crystal	space group	method	result
glassy Si0.7Ti0.18Ca0.12O1.88	-	an ML model of a learned potential	mass density (ρ) 2.51 g/cc
Ti host with La solute at T = 600 K	-	ML-DFT-r2SCAN	free energy of solute segregation to grain boundaries -0.44 eV
Zr3Pd2Zn4	#66	ML-DFT-r2SCAN	unscreened plasma frequency 3.48 eV
Sr2CoAuMg4	#38	ML-DFT-r2SCAN	shear modulus μ 20.4 GPa